Rough figures, taken from calculations and perturbed at random.

For the n-type Schottky barrier height of YSi in contact with Si(110), with Sc segregated at the interface (remark: this method failed its lab check), approximate r2SCAN with HSE06 band edges yields about 0.15 eV.
The approximate r2SCAN with hybrid band edges prediction for the conduction-band edge of Si₀.₈Ta₀.₂O₁.₈N₀.₂ above that of GaN of the interface between Si₀.₈Ta₀.₂O₁.₈N₀.₂ and GaN (remark: a learned potential made the glass; this method failed a lab check: barrier for electrons) is 2.05 eV.
Modelling Ca₅Si₃ in contact with Si(111), with Ag segregated at the interface (remark: this method failed its lab check) with approximate r2SCAN with HSE06 band edges, one finds that the n-type Schottky barrier height is about 0.75 eV.
The approximate r2SCAN+rVV10 with HSE06 band edges data give the n-type Schottky barrier height for I4/mmm NbPd3(112) on Pbcn BiVO4(010) (remark: this method failed a lab check: a barrier's change between two metals on one substrate) as 0.51 eV.
The approximate r2SCAN+rVV10 with HSE06 band edges data give the n-type Schottky barrier height for PdSe₂(001) covered by VN(100) (remark: this method failed a lab check: a barrier's change between two metals on one substrate) as about 0.3 eV.
The approximate r2SCAN with HSE06 band edges n-type Schottky barrier height for Ti₂Pd₃ in contact with β-Ga₂O₃(2̄01) (remark: this method failed its lab check) is about 0.4 eV.
Note that the approximate r2SCAN with HSE06 band edges n-type Schottky barrier height for Be₅Au in contact with diamond(110) (remark: this method failed its lab check) is 4.33 eV.
In the approximate r2SCAN+rVV10 with HSE06 band edges description of Sr₃V₂O₈(0001) covered by Pd₂Si(112̄1) (remark: this method failed a lab check: a barrier's change between two metals on one substrate), the n-type Schottky barrier height is 1.2 eV.
With the approximate r2SCAN with HSE06 band edges functional, the n-type Schottky barrier height for YC₂ in contact with Si(111) (remark: this method failed its lab check) works out to 0.72 eV.
We report the approximate r2SCAN+rVV10 with HSE06 band edges n-type Schottky barrier height for SrIn₂O₄(100) covered by ZrTe(112̄0) (remark: this method failed a lab check: a barrier's change between two metals on one substrate) as about -0.12 eV.
Entry for ErAu₂ in contact with GaN(0001) (remark: this method failed its lab check; 4f levels left out): approximate r2SCAN with HSE06 band edges n-type Schottky barrier height = -0.26 eV.
